ML-r2SCAN gives Ca3ZrRu4 [R-3m] an energy of formation of 0.01 eV/atom.